Machine-learning estimates, not calculations

When Na on the B site next to an extra, interstitial Cu atom in BN (space group F-43m) is calculated with ML-estimated HSE06 (remark: shallow levels aren't counted), the transition level above valence band (+2/+1) is 0.18 eV.
When an extra, interstitial fluorine atom beside manganese at a hafnium site in Hf0.5Zr0.5O2 in hafnia's polar orthorhombic form, with Hf and Zr in alternate (001) planes is calculated with surrogate HSE06 (remark: shallow levels aren't counted), the transition level above valence band (-2/-3) is 3.06 eV.
We ran ML-estimated HSE06 on Ti on the Ge site paired with a vacant O site in quartz-type GeO2 (remark: shallow levels aren't counted) and found that its transition level above valence band (+2/0) is 2.98 eV.
When a nearest-neighbor pair of a H atom at an interstitial site and a Cu atom occupying a Hf site in monoclinic HfO2 (space group P21/c) is calculated with ML-estimated HSE06 (remark: shallow levels aren't counted), the position of the 0/-1 level above the VBM is 1.68 eV.